Machine-learning estimates, not calculations

Crystal; Method; W_sep [J m⁻²]
R-3m Ba3V2O8(01-12) on Fm-3m Li2Te(110); ML-r2SCAN+rVV10; 0.65
In₂Si₂O₇(010) on a KH(110) substrate; ML-r2SCAN+rVV10; 1.53